Estimates for ideal, clean interfaces

With surrogate r²SCAN+rVV10, we obtain for Pm3̄m NdCd(111)/P2₁/c MoO₂(010) an ideal work of separation (W_sep) of 3.26 J/m^2.
With surrogate r²SCAN+rVV10, we obtain for P3₂21 SiO₂(101̄1)/F4̄3m BAs(110) an ideal work of separation (W_sep) of 1.56 J/m^2.
Calculations on I4₁/amd YSi₂(001)/Fd3̄m Ge(110) with surrogate r²SCAN+rVV10 (remark: this method failed a lab check: work of separation) yield an ideal work of separation (W_sep) of 1.43 J/m^2.
Calculations on Pm3̄m ThTe(110)/P3̄m1 Ag₂BaS₂(0001) with surrogate r²SCAN+rVV10 (remark: this method failed a lab check: work of separation) yield an ideal work of separation (W_sep) of 1.19 J/m^2.